Machine-learning estimates, not calculations

Compound  Functional  Remark  Work of separation [J/m²]
monoclinic Pt5Se4(001) on rhombohedral Ba2NF(10-14)  surrogate r²SCAN+rVV10  this method failed a lab check: work of separation  1.42
Pm-3m ThRh3(100) on P63/mcm Y5Ge3(10-10)  surrogate r²SCAN+rVV10  -  4.17
marcasite-type NiSb2(010) on monoclinic TaSb2(001)  surrogate r²SCAN+rVV10  -  2.13
orthorhombic Na2PtO2(011) on monoclinic GdNbO4(010)  surrogate r²SCAN+rVV10  -  0.61
face-centered cubic Ag(110) on cubic PrB6(111)  surrogate r²SCAN+rVV10  -  1.37
rhombohedral Sr3P2O8(0001) on rhombohedral KLaTe2(0001)  surrogate r²SCAN+rVV10  -  0.52
cubic YPt3(110) on cation-ordered rock-salt Li3NbO4(110)  surrogate r²SCAN+rVV10  this method failed a lab check: work of separation  1.26
rhombohedral Ni3C(10-14) on CaCu5-type ThIr5(0001)  surrogate r²SCAN+rVV10  -  4.61
Cmcm TlI(010) on Pnma GeSe(100)  surrogate r²SCAN+rVV10  -  0.39
fcc Pd(110) on orthorhombic YF3(101)  surrogate r²SCAN+rVV10  this method failed a lab check: work of separation  0.54
tetragonal WB(001) on fcc Pd(100)  surrogate r²SCAN+rVV10  -  4.29
tetragonal SrNb4O6(001) on trigonal BaZnO2(01-12)  surrogate r²SCAN+rVV10  this method failed a lab check: work of separation  1.41
rhombohedral Pt3Te4(0001) on hexagonal WC(10-10)  surrogate r²SCAN+rVV10  -  1.02
tetragonal InGaP2(112) [zincblende (110)] on cubic ZnGa2O4(110)  surrogate r²SCAN+rVV10  -  1.32
α-Pt2Si(100) on cubic Ir(111)  surrogate r²SCAN+rVV10  -  4
monoclinic TaAs2(10-1) on cubic SrMg(100)  surrogate r²SCAN+rVV10  -  2.03
hexagonal Nb2GaC(0001) on hexagonal Zr5Al3C(0001)  surrogate r²SCAN+rVV10  -  4.25
P4132 Ta3Al2C(100) on R-3c GaF3(01-12)  surrogate r²SCAN+rVV10  this method failed a lab check: work of separation  1.8
MAX-phase Ti2GaN(0001) on marcasite-type CuSe2(101)  surrogate r²SCAN+rVV10  -  4.38
Fm-3m ThN(100) on Fddd TiSi2(111)  surrogate r²SCAN+rVV10  -  2.08
cubic Pd3Sn(111) on L12 ThRh3(100)  surrogate r²SCAN+rVV10  -  3.35
WC-type MoP(10-11) on orthorhombic Nb3B4(001)  surrogate r²SCAN+rVV10  -  4.64
CsCl-type PrCd(111) on orthorhombic RuAs2(010)  surrogate r²SCAN+rVV10  this method failed a lab check: work of separation  2.75
orthorhombic BaSiO3(001) on tetragonal BaWO4(101)  surrogate r²SCAN+rVV10  -  0.66